# Values estimated by a neural network for materials that may not exist

Calculations on orthorhombic NiAlIrO$_6$ (Pmn2$_1$, No. 31) with ML-r2SCAN+U yield a plasma frequency of 0.79 eV.
Calculations on tetragonal MgMnPd$_6$ (I4mm, No. 107) with ML-DFT-r2SCAN yield a plasma frequency of 4.23 eV.
Calculations on monoclinic LaIr$_2$Ta (C2, No. 5) with ML-DFT-r2SCAN yield a plasma frequency of 2.60 eV.
With ML-DFT-r2SCAN, we obtain for Nb5BeSi2 (I4/mcm) a plasma frequency of 3.05 eV.
With ML-DFT-r2SCAN, we obtain for orthorhombic Sc$_6$Pd$_5$Sn (Immm, No. 71) a plasma frequency of 4.21 eV.
With ML-DFT-r2SCAN, we obtain for orthorhombic Mg$_{42}$Sc$_4$Co$_7$Sb$_{14}$P$_3$ (Amm2, No. 38) a plasma frequency of 1.20 eV.
Calculations on tetragonal PrMoPO (P4/nmm, No. 129) with ML-DFT-r2SCAN yield a plasma frequency of 3.07 eV.
With ML-DFT-r2SCAN, we obtain for tetragonal LaYAg$_3$ (I4/mmm, No. 139) a plasma frequency of 3.77 eV.
With ML-DFT-r2SCAN, we obtain for monoclinic YMg$_{14}$Ru (C2, No. 5) a plasma frequency of 3.56 eV.
With ML-DFT-r2SCAN, we obtain for hexagonal LaYRu (P$\bar{6}$m2, No. 187) a plasma frequency of 2.42 eV.
With ML-DFT-r2SCAN, we obtain for ZrZnGa (Imma) a plasma frequency of 3.38 eV.
Calculations on orthorhombic SrCd$_4$Ir (Pmma, No. 51) with ML-DFT-r2SCAN yield a plasma frequency of 3.82 eV.
With ML-DFT-r2SCAN, we obtain for orthorhombic Ti$_3$PdSb$_7$ (Pnma, No. 62) a plasma frequency of 1.99 eV.
With ML-DFT-r2SCAN, we obtain for cubic ErAl$_3$ (Pm$\bar{3}$m, No. 221) a plasma frequency of 6.23 eV.
Calculations on La3TeAs2Ru4 (P3m1) with ML-DFT-r2SCAN yield a plasma frequency of 2.52 eV.
Calculations on Ti2CoNiRh2Sc2 (P-4m2) with ML-DFT-r2SCAN yield a plasma frequency of 4.26 eV.
Calculations on hexagonal LaPtAl (P$\bar{6}$2m, No. 189) with ML-DFT-r2SCAN yield a plasma frequency of 3.22 eV.
With ML-DFT-r2SCAN, we obtain for hexagonal ScOsGe (P$\bar{6}$2m, No. 189) a plasma frequency of 2.54 eV.
With ML-DFT-r2SCAN, we obtain for tetragonal Zr$_2$TaIn (P4/mmm, No. 123) a plasma frequency of 4.15 eV.
With ML-DFT-r2SCAN, we obtain for tetragonal AgCu$_2$GeS$_4$ (I$\bar{4}$2m, No. 121) a plasma frequency of 2.39 eV.
Calculations on YFe4P2 (P42/mnm) with ML-DFT-r2SCAN yield a plasma frequency of 2.83 eV.
With ML-DFT-r2SCAN, we obtain for triclinic Co$_2$Ni$_2$Pt$_7$ (P$\bar{1}$, No. 2) a plasma frequency of 4.27 eV.
With ML-DFT-r2SCAN, we obtain for CoN2 (Fm-3m) a plasma frequency of 5.09 eV.
Calculations on monoclinic Ti$_4$NbFe (C2/m, No. 12) with ML-DFT-r2SCAN yield a plasma frequency of 3.31 eV.
Calculations on Ti2MnGa2Tc (P-3m1) with ML-DFT-r2SCAN yield a plasma frequency of 2.66 eV.
Calculations on TaFe2 (Immm) with ML-DFT-r2SCAN yield a plasma frequency of 4.10 eV.
With ML-DFT-r2SCAN, we obtain for O2Pd3Sn (Pmm2) a plasma frequency of 2.87 eV.
Calculations on Sc2OsZn (Fm-3m) with ML-r2SCAN+rVV10 yield a plasma frequency of 4.74 eV.
With ML-DFT-r2SCAN, we obtain for Mg2NbCu (P4/mmm) a plasma frequency of 5.13 eV.
Calculations on La3Sc3Ni11Sn6 (Cmmm) with ML-DFT-r2SCAN yield a plasma frequency of 2.55 eV.
Calculations on tetragonal Mo$_3$Si$_5$ (P4/mmm, No. 123) with ML-DFT-r2SCAN yield a plasma frequency of 3.57 eV.
Calculations on cubic Sc$_2$PdZn (Fm$\bar{3}$m, No. 225) with ML-DFT-r2SCAN yield a plasma frequency of 5.04 eV.